crystal & space group & system & functional & IP [eV] \\
\hline
Al2CrO6 & P42/mnm & (100) surface, from the bulk band edges & ML-r²SCAN & 7.86 \\